Approximate values from a learned model for possibly hypothetical materials (not simulated directly):

Crystal & Space group & Method & ħω_p [eV] \\
\hline
monoclinic H(Mo2)4 & P2/m, #10 & ML-r2SCAN+rVV10 & 6.28 \\
ZrGaAg & I41md & ML-r2SCAN & 3.09 \\